cubic Li(110)/rhombohedral GeSb2Te4(0001)
functional: ML-r²SCAN+rVV10
remark: this method failed a lab check
work of separation: 1.19 J/m²

cubic GaSb(110)/cubic InSb(110)
functional: ML-r²SCAN+rVV10
remark: this method failed a lab check
work of separation: 1.15 J/m²